Machine-learning estimates, not calculations

| Compound | Symmetry | Case | Functional | Complex binding energy (positive if bound) for E_F at the CBM [eV] |
|---|---|---|---|---|
| monoclinic HfO2 | P21/c | Br on O's site next to Sn on Hf's site | ML-estimated DFT-HSE06 | 0.58 |